{"compound": "Cs8Rb8Ca15RuCl48", "space_group": "No. 2", "method": "ML-HSE06", "predicted VBM–CBM gap [eV]": 3.57}
{"compound": "cobaltous sulfide", "space_group": "No. 160", "method": "ML-HSE06+D3", "predicted VBM–CBM gap [eV]": 0.04}
{"compound": "Sr8CdIn12Sn3", "space_group": "No. 8", "method": "ML-HSE06", "predicted VBM–CBM gap [eV]": 0.00}
{"compound": "HfTaTe3H3", "space_group": "No. 194", "method": "ML-HSE06", "predicted VBM–CBM gap [eV]": 0.76}
{"compound": "Ca2LaGaCu4O2", "space_group": "P4/mmm", "method": "ML-HSE06", "predicted VBM–CBM gap [eV]": 0.00}
{"compound": "ilmenite-type NaMgCl3", "method": "ML-HSE06", "predicted VBM–CBM gap [eV]": 6.86}
{"compound": "RbLuMgSe3", "space_group": "No. 121", "method": "ML-DD-r²SCANH with spin-orbit coupling", "predicted VBM–CBM gap [eV]": 4.01}
{"compound": "K4HoPO", "space_group": "No. 107", "method": "ML-GW (G₀W₀@r²SCAN)", "remark": "4f levels left out", "predicted VBM–CBM gap [eV]": 0.85}
{"compound": "Hf4Co2SiGe3", "space_group": "P-4m2", "method": "ML-HSE06", "predicted VBM–CBM gap [eV]": 0.00}
{"compound": "Ce3Ag4Sn4", "space_group": "No. 71", "method": "ML-HSE06", "predicted VBM–CBM gap [eV]": 0.00}
{"compound": "CuAuGa2Se4", "space_group": "I-4", "method": "ML-HSE06", "predicted VBM–CBM gap [eV]": 0.84}
{"compound": "BeGa2SnO6", "space_group": "No. 62", "method": "ML-HSE06", "predicted VBM–CBM gap [eV]": 4.34}
{"compound": "MgP6", "space_group": "No. 136", "method": "ML-HSE06", "predicted VBM–CBM gap [eV]": 1.41}
{"compound": "CoTa2S4", "space_group": "No. 58", "method": "ML-HSE06", "predicted VBM–CBM gap [eV]": 0.00}
{"compound": "LaCo3O6", "space_group": "No. 15", "method": "ML-HSE06", "predicted VBM–CBM gap [eV]": 3.65}
{"compound": "ZnSiAsP", "space_group": "No. 24", "method": "ML-GW (G₀W₀@HSE06)", "predicted VBM–CBM gap [eV]": 2.07}